{"formula": "amorphous Zr0.59B0.23Sr0.18O1.304N0.267", "xc": "ML-r²SCAN+rVV10", "remark": "a learned potential made the glass", "formation energy [eV/atom]": -3.0}
{"formula": "amorphous Si19B62N16O3 (mass density 2.915 g cm⁻³)", "xc": "ML-r²SCAN+rVV10", "remark": "a learned potential made the glass", "formation energy [eV/atom]": -0.1}
{"formula": "amorphous P33Hf7Se31As29", "xc": "ML-r²SCAN+rVV10", "remark": "a learned potential made the glass", "formation energy [eV/atom]": -0.1}
{"formula": "amorphous Co80Bi4Al2B14", "xc": "ML-DFT-r2SCAN", "remark": "a learned potential made the glass", "formation energy [eV/atom]": 0.1}
{"formula": "amorphous 55CaO·45SiO2", "xc": "ML-r²SCAN+rVV10", "remark": "a learned potential made the glass", "formation energy [eV/atom]": -3.2}
{"formula": "amorphous Al40Ta11Mo7B42", "xc": "ML-DFT-r2SCAN", "remark": "a learned potential made the glass", "formation energy [eV/atom]": -0.1}
{"formula": "amorphous Nb69Ta18W13 oxide", "xc": "ML-r²SCAN+rVV10", "remark": "a learned potential made the glass", "formation energy [eV/atom]": -2.8}
{"formula": "amorphous 38SnO2·34.6ZnO·11.7Al2O3·15.6ZrO2", "xc": "ML-r²SCAN+rVV10", "remark": "a learned potential made the glass", "formation energy [eV/atom]": -2.3}
{"formula": "amorphous Si0.73Ba0.18La0.09O1.595N0.12", "xc": "ML-r²SCAN+rVV10", "remark": "a learned potential made the glass", "formation energy [eV/atom]": -3.0}
{"formula": "amorphous Co72W28", "xc": "ML-DFT-r2SCAN", "remark": "a learned potential made the glass", "formation energy [eV/atom]": 0.2}
{"formula": "amorphous Ni79Ta15P6", "xc": "ML-DFT-r2SCAN", "remark": "a learned potential made the glass", "formation energy [eV/atom]": -0.2}
{"formula": "amorphous 41.1In2O3·20.2Al2O3·38.7TiO2", "xc": "ML-r²SCAN+rVV10", "remark": "a learned potential made the glass", "formation energy [eV/atom]": -2.5}